# A fitted model's guesses for possibly hypothetical materials (not calculations)

With ML-r2SCAN meta-GGA, we obtain for the (-111) surface of Ag2HgSiSe3S [P1] a specific surface energy of 0.26 J/m^2.

Calculations on a (112)-oriented surface of ordered YGa$_{2}$AlAs$_{3.875}$P$_{0.125}$ [#8] with ML-r2SCAN meta-GGA yield a specific surface energy of 0.74 J/m^2.